compound  space group  functional  predicted band gap [eV]
trigonal MgSb2O6  P-31m  ML-HSE06 hybrid DFT  4.31